1. amorphous Si64Y21Al15 oxide: ML-HSE06 hybrid DFT (remark: a learned potential made the glass) predicted E_g (with band tails) 5.84 eV